Estimates, from a fitted model

# ML-estimated Debye temperature [K]
Al₂Ti₄O: 522
TiV2: 293
CdCa₂BaGe₂O₈: 386
Sc₂GeB₂N₅: 659
V₂GdNO₈: 350
Ba5Sn2Al: 151
Au6BSb4: 135
CoAgI4O12: 231
Cr₂ZrZnSb₂: 313
V5Au: 368
MoSnNi₂: 248
RhMo₃: 385
Sn0.87Sb0.13Au: 150
InReP: 290
Be₃GaRbS₅: 389
Cr₀.₅₈Rh₀.₃₆Se₁.₉₂Te₀.₀₈ [#205]: 250
Ta0.3Mo0.7W2: 376
Mn1.94Cr0.06SiO4: 526
NdPt₂H₂C: 276
SnSrS₂: 240
Mg13Eu: 343
Ga₂AlSr: 307
H₂Fe₂S₃O₁₂ [#198]: 434
Na₂GeTe₄: 142